tetragonal ordered BaAg2Sb0.5As1.5 in P-4m2
functional: ML-r²SCAN
modulus of hydrostatic compression: 63 GPa

tetragonal NaAgSbF7 in P-42c
functional: ML-r²SCAN
modulus of hydrostatic compression: 25 GPa